These calculated values have been blurred a little, so none is exact.

Within approximate r²SCAN, the activation barrier for 3D migration (upper bound) for Au interstitial migration in ordered ferroelectric HZO (singly negative) (remark: In r2SCAN a form with the displaced host atom further from the guest, or the host further rearranged, lies up to 0.1 eV below the lowest compact form) comes to 2.89 eV.
Using approximate r²SCAN, we find that the upper bound on the migration barrier in the (1 0 0) plane for Fe migration by the interstitial mechanism in Si2N2O (Cmc21, orthorhombic, charge 0, unpaired electrons: 2) is about 2.7 eV.
Entry for Mo interstitial migration in ordered zinc-blende InGaAs₂ (doubly positive, unpaired electrons: 2) (remark: The search reached its limit of time before it had tried every likely hop, so a lower path is likelier than usual; If the spin changes on the way, to 4 unpaired electrons, the barrier in r2SCAN could be as low as 0.62 eV; If the spin changes on the way, to 4 unpaired electrons, the barrier in HSE06 could be as low as 0.62 eV): approximate r²SCAN activation barrier for 3D migration (upper bound) = 1.2 eV.
The value we adopt for the approximate r²SCAN upper bound on the migration barrier in the (0 0 1) plane of Fe migration by the interstitial mechanism in InGaZnO4 (P2/m, ordered crystalline, charge +3, unpaired electrons: 5) is about 2.2 eV.
